ML estimates for possibly hypothetical materials

When Al₄C₂SeS (P2₁) is calculated with ML-r²SCAN+rVV10, the specific isochoric heat capacity cv at T = 298 K is 0.603 J/(g K).
We ran ML-r²SCAN on BeGe2 (P21/c) and found that its specific isochoric heat capacity cv at T = 298 K is 0.404 J/(g K).
When CsMg(N₃)₃ (C2/c) is calculated with ML-r²SCAN, the specific isochoric heat capacity cv at T = 298 K is 0.651 J/(g K).
We ran ML-r²SCAN on Ca6AlRu2O12 (C2/m) and found that its specific isochoric heat capacity cv at T = 298 K is 0.619 J/(g K).